Surrogate-model predictions for known or invented materials

crystal & space group & system & theory & remark & result \\
\hline
β-Al0.75Ga1.25O3/β-Al1.25In0.25Ga0.5O3 on β-Al0.5Ga1.5O3(001) & - & - & an ML model of a dielectric-dependent hybrid with spin–orbit coupling & this method failed a lab check & VBO (β-Al0.75Ga1.25O3 − β-Al1.25In0.25Ga0.5O3) 0.13 eV \\
Sr14V3Ru7O35 & No. 5 & - & ML-r2SCAN & - & ωp 0.96 eV \\
AlVS3 & No. 11 & - & ML-r2SCAN+rVV10 & - & effective mass of a hole (m*h) 2.97 m0 \\
HfZr6Sc2As5 & P-4m2 & - & ML-r2SCAN & - & enthalpy of formation -1.07 eV/atom \\
amorphous SiO2/HfO2 with an oxide layer of 75% Y and 25% Ge & - & - & ML-r2SCAN & a learned potential made the glass; this method failed a lab check; the HfO2 is largely crystalline & gate threshold voltage shift -0.306 V \\
LaSmGe2O7 & No. 51 & - & ML-r2SCAN+rVV10 & - & electron effective mass m* 0.46 m0 \\
amorphous zirconium-nickel-titanium (42 at.% Zr, 41 at.% Ni and 17 at.% Ti) & - & - & ML-r2SCAN & a learned potential made the glass & formation energy -0.24 eV/atom \\
AgTeS & No. 1 & (100) slab, from the bulk band edges & ML-HSE06 & - & ionisation energy 5.23 eV \\
amorphous SiO2/HfO2 with an oxide layer of 50% Cs and 50% Sc & - & - & ML-r2SCAN & a learned potential made the glass; this method failed a lab check; the HfO2 is largely crystalline & gate threshold voltage shift -1.089 V \\
Na2CoO2 & No. 72 & temp. 300 K & ML-r2SCAN & - & isotopically pure lattice thermal conductivity 3.7 W/m·K \\
Nb2C (100) (Pnma)/ZnWO4 (111) (P2/c) & - & - & ML-r2SCAN+rVV10 & this method failed a lab check & interface separation energy 2.76 J m-2 \\
InYO4 & No. 13 & - & ML-r2SCAN and HSE06 & - & static dielectric constant ε0 13.4 \\
Sc2CoGaC & P4/mmm & (211) surface & an ML model of the study of adsorption in HSE06+D4 (starting from r2SCAN+rVV10's structures) & - & HSE06-D4 adsorption energy of CO -2.52 eV \\
CdZnTe2 (100) (P-4m2) [zincblende (110)] with an InGaSb2 (100) (P-4m2) [zincblende (110)] overlayer, lattice match 2 & - & - & ML-r2SCAN+rVV10 with HSE06 band edges & - & VBO (InGaSb2 − CdZnTe2) 0.75 eV \\
a-SiO2/a-HfO2 heterostructure with a ternary oxide interlayer of 75 cation% Pm and 25 cation% Eu & - & - & ML-r2SCAN & a learned potential made the glass; this method failed a lab check; the HfO2 is largely crystalline & gate threshold voltage shift -0.519 V \\
PdRh4 & No. 65 & (201) slab & ML-r2SCAN & - & surface formation energy 2.13 J m-2 \\
MgGaIO6 & P42nm & O vacancy, in the growth that favours it most & ML-r2SCAN with HSE06 band edges & further charges may be stable & formation energy (EF = Eg/2) 1.53 eV \\
C10H18N2O6Zn2 & P21/c & temperature: 300 & ML-r2SCAN & - & isotropic average of the lattice thermal conductivity tensor at room temperature without isotopic disorder (phonon Boltzmann equation, r2SCAN meta-GGA) 1.66 W/m·K \\
ML PtS2 contacted by Sn (101) & - & - & ML-r2SCAN+rVV10 & - & unrelaxed work of adhesion 0.48 J m-2 \\
NbCa on a-HfO2 & - & - & ML-r2SCAN & a learned potential made the glass & unrelaxed W_sep 2.83 J m-2 \\
Zn2AsBr & No. 122 & - & ML-HSE06 & - & estimated bandgap 2.19 eV \\
Hf3O5(O2) & P21/m & S on O's site, in the growth that favours it most & ML-r2SCAN with HSE06 band edges & further charges may be stable & formation energy (EF = Eg/2) 3.50 eV \\
amorphous Ag16Al11Se73 & - & - & ML-r2SCAN+rVV10 & a learned potential made the glass & ρ 5.06 g/cm³ \\
Ti10CoSnSb4 & I422 & - & ML-PBEsol & - & compression modulus 131 GPa \\
Zn6Cd5Hg4Ge5Te15Se5 & No. 2 & vacant Te site, at the defect's most favorable μ limit & ML-r2SCAN with HSE06 band edges & further charges may be stable & formation energy (EF = Eg/2) 1.52 eV \\
GeSe (100) (Pnma) with a NaHF2 (01-12) (R-3m) overlayer & - & - & ML-r2SCAN+rVV10 with HSE06 band edges & - & VBO (NaHF2 − GeSe) -5.14 eV \\
Sr3Ga2P4 & No. 15 & (001) slab, from the bulk band edges & ML-HSE06 & - & ionisation energy 3.85 eV \\
Ag2TaSbO6 & No. 195 & (111) slab, from the bulk band edges & ML-r2SCAN & - & ionisation energy 6.56 eV \\
CaLaY2Te4 & No. 10 & - & ML-r2SCAN+rVV10 & - & enthalpy of formation -1.71 eV/atom \\
CsAgNpS3 & No. 99 & - & ML-r2SCAN+rVV10 & - & electron effective mass m* 7.1 m0 \\
HfZr2SiO8 & No. 146 & - & ML-HSE06 & - & estimated bandgap 5.81 eV \\
ML phosphorene contacted by Ru (0001) & - & - & ML-r2SCAN+rVV10 & - & unrelaxed work of adhesion 3.80 J m-2 \\